Neither calculated nor measured, every value below is a machine-learned model's estimate of what the named method would find. Some random noise has been added.

The ML-estimated HSE06 functional places the defect binding energy (pair and separate parts all uncharged, positive means bound) for the first-neighbour pair formed by Ag at an interstitial site and Ga substituting for Si in SiGe, ordered as zinc blende (the real alloy is random) at 1.4 eV.
In ML-estimated HSE06, the binding energy (separated minus paired, all defects neutral) associated with a single Al interstitial and substitutional Se on the O site side by side in rutile GeO2 is about 0.1 eV.
For one S atom in an interstitial position held at a cluster of one Si substituted next to a vacancy in Ge (Fd-3m), we find the ML-estimated HSE06 sequential binding energy (energy with which the preformed neutral cluster holds one further neutral interstitial) to be 3.45 eV.
In the case of the nearest-neighbour configuration of Ru at an interstitial site and Ru at an interstitial site in SiGe, ordered as zinc blende (the real alloy is random), the complex binding energy (sum of the two neutral formation energies minus that of the neutral pair) from ML-estimated HSE06 is 1.1 eV.
Note that the ML-estimated r2SCAN+rVV10 relaxed work of separation (cost per unit area of detaching the film, with the impurity on the more favourable face) for an interface holding S at an areal density of 5.7 nm^-2 between Na(110) and B-ended rhombohedral MoB2-type MoB2(0001) (remark: this method has passed no lab check, and failed one on pairs that react) is 1.1 J/m2.
In this work, the neutral complex binding energy for 4H-SiC with Nb substituting for Si sitting right next to H on the C sublattice at the ML-estimated HSE06 level is 3.4 eV.
Estimated interstitial detachment energy (cost of moving the added interstitial far from the cluster, all species neutral) for one Cl atom in an interstitial position held at a vacant site bordered by two Te in substitutional positions in germanium (ML-estimated HSE06): 2.7 eV.
The ML-estimated r2SCAN+rVV10 value of the relaxed adhesion energy (work per area to split the interface, minimized over which surface keeps the impurity) for Bi(0001) on A-type sesquioxide-type La2O3(0001) with 1.2e15 atoms/cm² of F between them (remark: this method failed a lab check: a work of adhesion's change between two substrates) is 1.6 J/m2.
